Rough figures, taken from calculations and perturbed at random.

For the GaAs0.0625P0.9375/In0.25Al0.75P heterojunction grown on GaP(001), we find the approximate HSE06 + spin-orbit coupling conduction band offset ΔEc (positive if lower in GaAs0.0625P0.9375) to be -0.5 eV.
Our approximate r2SCAN estimate of the relative energy of the most stable configuration found at 4.92 Å separation (q = +2, closest pair set to zero) for F on O's site next to F on O's site in ZrSiO4 (I41/amd) is about -0.1 eV.
Here the 3D migration barrier for diffusion of the Hf_{Ga}-Vac_{Ga} complex in zinc-blende gallium(III) antimonide (F-43m, q=-2) (remark: At the lowest form or the saddle a carrier is only weakly bound, and spreads over much of the supercell) is given by approximate HSE06 as 2.07 eV.
Note on Ga on Si's site next to interstitial F in 4H-SiC (P63mc): E(0/2−) - E_VBM with approximate r2SCAN is about 1.32 eV.
The highest solute-jump saddle-point energy Esp obtained with approximate HSE06 for Mg migration by the vacancy mechanism in CdTe (F-43m, zinc-blende, on Cd's site, paired with a vacancy of Cd, charge -2) is about 1.01 eV.
The approximate HSE06 data give the E_bind (neutral defects, energy released on pairing) for Ga on Zr's site next to Nb on Zr's site in monoclinic ZrO2 (P21/c) as about 3.14 eV.
At the approximate r²SCAN+rVV10 with HSE06 band edges level, the valence band offset ΔEv (positive if lower in PtSSe) for a PtSSe/WTeS heterobilayer (remark: this method failed a lab check: barrier for holes) is -0.2 eV.
We report the approximate HSE06 E_bind (neutral defects, energy released on pairing) for Bi on Ge's site next to P on Ge's site in diamond-cubic Ge (Fd-3m) as 0.26 eV.
Note that the approximate HSE06 + spin-orbit coupling n-SBH change for a-Ti0.50(Si,Ge)0.50/Si0.5Ge0.5 contact sample #16 with Si-site B (plane 1, site #3, neighbors 2 × Ti, 1 × Ge, 2 × Si) is 0.17 eV.
This section concerns Te in place of As or P at the interface of In0.5Al0.5As on InP(001) (1.43×10¹⁴ per cm²), whose relative energy (P site in bulk-like InP vs. main interface site) in approximate HSE06 is about 0.05 eV.
At the approximate HSE06 + spin-orbit coupling level, the n-SBH change for the arsenic dopant replacing silicon at site 3 of atomic plane 3 (coordinated by 4 Si) at the interface between silicon and amorphous Ni0.50Si0.50, sample 4 is -0.7 eV.
Within the approximate HSE06 approximation, the E_bind (neutral defects, energy released on pairing) for a pair made of a nitrogen-for-carbon substitution and a carbon-on-silicon antisite in 4H-carborundum (P6_3mc) takes the value 0.81 eV.
We consider Bi_Ge or Bi_Si at the Si0.75Ge0.25/Si(110) interface (0.6×10¹⁴ atoms/cm²) (remark: the alloy is an ordered stand-in), for which the approximate r2SCAN energy change on moving the impurity from bulk silicon to the interface is about -0.07 eV.
The approximate HSE06 + spin-orbit coupling result for the valence band offset ΔEv (positive if lower in In0.25Al0.4375Ga0.3125N) of the In0.0625Ga0.9375N/In0.25Al0.4375Ga0.3125N heterojunction grown on In0.0625Ga0.9375N(0001) (remark: this method failed a lab check: barrier for holes) is -0.13 eV.
We report the approximate r2SCAN upper bound on the 3D migration barrier for Br_{i} diffusion in ordered ferroelectric Hf0.5Zr0.5O2 (Pc, q=-1) (remark: In r2SCAN a form with the displaced host atom further from the guest, or the host further rearranged, lies up to 0.6 eV below the lowest compact form) as 2.09 eV.
Evaluating the E_seg per defect for a 2-fold supercell of the Cu Σ27(115) boundary doped interstitially with C at site 1 with approximate r2SCAN gives about -0.69 eV.
The short answer is that the approximate HSE06 E_bind (Fermi level at the host's own trapped hole's level, energy released on pairing) for Mg on Hf's site next to Sr on Hf's site in HfZrO4 (Pc, an ordered alloy) (remark: the host may rearrange around Mg_Hf–Sr_Hf(+2); the host may rearrange around Mg_Hf(+1); a lower state of Mg_Hf(+1) may be missing; the host may rearrange around Sr_Hf(+2)) is about 0.60 eV.
